Machine-learning estimates, not calculations

{"compound": "garnet Y3Al5O12", "system": "C_i [0]", "method": "ML-r2SCAN", "energy barrier for diffusion (excluding formation) [eV]": 1.36}
{"compound": "α-quartz SiO2", "system": "Ag on Si's site next to Be on Si's site", "method": "ML-predicted HSE06", "remark": "shallow levels aren't counted", "position of the -1/-2 level above the VBM [eV]": 3.26}